Approximate values from a learned model (not first-principles results):

Compound  Symmetry  Theory  Splitting between the lowest and second-lowest conduction bands [eV]
Sr$_3$VN$_3$  Cmcm  ML-r2SCAN  0.1
Li$_{18}$Be$_3$Sn$_2$O$_{16}$  P4$_2$/nmc  ML-r2SCAN  0.7
Y$_3$Au$_3$O$_4$  I$\bar{4}$3d  ML-r2SCAN  0.1
C$_{13}$H$_{18}$Ga$_2$O$_3$Sn  P$\bar{1}$  ML-r2SCAN+rVV10  0.1
LiTa$_3$Sb$_8$Ir$_6$  C2/c  ML-r2SCAN+rVV10  0.1
strontium cyanamide (SrCN$_2$)  Pna2$_1$  ML-r2SCAN  0.4
Si$_{18}$H$_{19}$ClO  P$\bar{1}$  ML-r2SCAN+rVV10  0.1
K$_2$Na$_2$CaP$_2$  R$\bar{3}$m  ML-r2SCAN+rVV10  1.5
C20H16N4O4  P1  ML-r2SCAN+rVV10  0.3
As(SH)S  Pnma  ML-r2SCAN+rVV10  0.0
Dy$_2$H$_4$S  R$\bar{3}$m  ML-r2SCAN+rVV10  0.6
K$_2$LiTaSe$_4$  Fddd  ML-r2SCAN+rVV10  0.0